Machine-learning estimates, not calculations

BaTiF6(11-20) (R-3m)/Ga2O3(0001) (R-3c) was studied in ML-predicted r2SCAN+rVV10, where its work per unit area to separate the interface into two free surfaces equals 0.47 J m⁻².
Bi(0001) on Sc2Si2O7(110) was studied in ML-predicted r2SCAN+rVV10 (remark: this method failed a lab check: a work of adhesion's change between two substrates), where its reversible work per unit area to separate the interface into two free surfaces equals 0.27 J m⁻².
Pt(001) on Zr-terminated SrZrO3(010) was studied in ML-predicted r2SCAN+rVV10 (remark: this method failed a lab check: a work of adhesion's change between two substrates), where its reversible work per unit area to separate the interface into two free surfaces equals 1.59 J m⁻².
Within ML-predicted r2SCAN+rVV10, RuB2(100) (Pmmn)/NbAu2(10-11) (P6/mmm) is found to have a work per unit area to separate the interface into two free surfaces of 3.5 J m⁻².
Nb5B6(010) (Cmmm)/V5Si3(110) (I4/mcm) was studied in ML-predicted r2SCAN+rVV10, where its work per unit area to separate the interface into two free surfaces equals 5.43 J m⁻².
TiAl(101) on TiAl-terminated Ti3AlC(111) was studied in ML-predicted r2SCAN+rVV10 (remark: this method has passed no lab check, and failed one on pairs that react), where its reversible work per unit area to separate the interface into two free surfaces equals 3.98 J m⁻².
Within ML-predicted r2SCAN+rVV10, W2C(010) (Pbcn)/Ti2O(0001) (P-3m1) is found to have a work per unit area to separate the interface into two free surfaces of 5.49 J m⁻².
Within ML-predicted r2SCAN+rVV10, Ru5Si3(110) (Pbam)/CuAlSe2(110) (I-42d) (remark: this method failed a lab check: work of separation) is found to have a work per unit area to separate the interface into two free surfaces of 2.22 J m⁻².
WC(11-20) (P-6m2)/SbI3(0001) (R-3) was studied in ML-predicted r2SCAN+rVV10 (remark: this method failed a lab check: work of separation), where its work per unit area to separate the interface into two free surfaces equals 1.11 J m⁻².
Within ML-predicted r2SCAN+rVV10, Hf5Ge3(10-10) (P6_3/mcm)/Pa(101) (I4/mmm) is found to have a work per unit area to separate the interface into two free surfaces of 3.71 J m⁻².
Within ML-predicted r2SCAN+rVV10, R-3m Ti8C5(01-12) on P63/mmc Sm(0001) is found to have a work per unit area to separate the interface into two free surfaces of 2.57 J m⁻².
Within ML-predicted r2SCAN+rVV10, BaS3(101) (P-42_1m)/PbTe(111) (Fm-3m) is found to have a work per unit area to separate the interface into two free surfaces of 0.48 J m⁻².
CaAg(010) (Cmcm)/ZnF2(100) (P4_2/mnm) was studied in ML-predicted r2SCAN+rVV10 (remark: this method failed a lab check: work of separation), where its work per unit area to separate the interface into two free surfaces equals 1.55 J m⁻².
Within ML-predicted r2SCAN+rVV10, Fm-3m LaSe(100) on P4/nmm BaZrN2(001) (remark: this method failed a lab check: work of separation) is found to have a work per unit area to separate the interface into two free surfaces of 1.21 J m⁻².
Within ML-predicted r2SCAN+rVV10, ThRh3(111) (Pm-3m)/Ba5Nb4O15(0001) (P-3m1) (remark: this method failed a lab check: work of separation) is found to have a work per unit area to separate the interface into two free surfaces of 1.47 J m⁻².
Within ML-predicted r2SCAN+rVV10, CaO2H2(0001) (P-3m1)/GaP(111)B (F-43m) is found to have a work per unit area to separate the interface into two free surfaces of 0.59 J m⁻².
Within ML-predicted r2SCAN+rVV10, CoSn(20-21) (P6/mmm)/Ge3N4(10-10) (P31c) (remark: this method failed a lab check: work of separation) is found to have a work per unit area to separate the interface into two free surfaces of 2.09 J m⁻².
Within ML-predicted r2SCAN+rVV10, Fm-3m Cu(100) on Cmc21 K2Se3(110) (remark: this method failed a lab check: work of separation) is found to have a work per unit area to separate the interface into two free surfaces of 1.53 J m⁻².
Ti5Al2C3(0001) (R-3m)/Ti2AlN(0001) (P6_3/mmc) was studied in ML-predicted r2SCAN+rVV10, where its work per unit area to separate the interface into two free surfaces equals 4.93 J m⁻².
Within ML-predicted r2SCAN+rVV10, ZrB2(0001) (P6/mmm)/CoPt(001) (P4/mmm) is found to have a work per unit area to separate the interface into two free surfaces of 5.58 J m⁻².
SrSn2As2(0001) (R-3m)/Bi2Te2S(0001) (R-3m) was studied in ML-predicted r2SCAN+rVV10 (remark: this method failed a lab check: work of separation), where its work per unit area to separate the interface into two free surfaces equals 0.43 J m⁻².
TiAl3(001) (I4/mmm)/Pt3Si(10-1) (C2/m) was studied in ML-predicted r2SCAN+rVV10, where its work per unit area to separate the interface into two free surfaces equals 4 J m⁻².
Within ML-predicted r2SCAN+rVV10, Nb6C5(11-1) (C2/m)/Ti2O(10-10) (P-3m1) is found to have a work per unit area to separate the interface into two free surfaces of 4.66 J m⁻².
Ru(10-11) (P6_3/mmc)/Fe2O3(01-12) (R-3c) was studied in ML-predicted r2SCAN+rVV10 (remark: this method failed a lab check: work of separation), where its work per unit area to separate the interface into two free surfaces equals 2.22 J m⁻².
Within ML-predicted r2SCAN+rVV10, ZrO2(101) (P4_2/nmc)/Ga2S3(010) (Cc) is found to have a work per unit area to separate the interface into two free surfaces of 0.56 J m⁻².
Fe3Al(100) (Fm-3m)/Fe2B(101) (I4/mcm) was studied in ML-predicted r2SCAN+rVV10, where its work per unit area to separate the interface into two free surfaces equals 4.65 J m⁻².
Pd3Te2(110) (Cmcm)/SnS(100) (Pnma) was studied in ML-predicted r2SCAN+rVV10 (remark: this method failed a lab check: work of separation), where its work per unit area to separate the interface into two free surfaces equals 0.66 J m⁻².
F-43m InSb(110) on Pnma BaCu2Se2(001) was studied in ML-predicted r2SCAN+rVV10, where its work per unit area to separate the interface into two free surfaces equals 0.88 J m⁻².
Within ML-predicted r2SCAN+rVV10, Nb5Te4(110) (I4/m)/CaMg2Bi2(10-11) (P-3m1) (remark: this method failed a lab check: work of separation) is found to have a work per unit area to separate the interface into two free surfaces of 0.49 J m⁻².
Within ML-predicted r2SCAN+rVV10, Nb3B2(111) (P4/mbm)/LaZn5(10-10) (P6/mmm) is found to have a work per unit area to separate the interface into two free surfaces of 3.74 J m⁻².
Within ML-predicted r2SCAN+rVV10, YAg(110) (Pm-3m)/CaPtO3(110) (Cmcm) (remark: this method failed a lab check: work of separation) is found to have a work per unit area to separate the interface into two free surfaces of 5.06 J m⁻².
Within ML-predicted r2SCAN+rVV10, V(111) (Im-3m)/PbS(100) (Fm-3m) (remark: this method failed a lab check: work of separation) is found to have a work per unit area to separate the interface into two free surfaces of 2.9 J m⁻².